Si (110) covered by ReO$_3$, with Pt segregated at the interface | ML-r2SCAN | interface energy per unit area -3.36 J/m^2
Ga$_2$AsP (110) covered by ErGa$_3$ | ML-r2SCAN | interface energy per unit area 0.48 J/m^2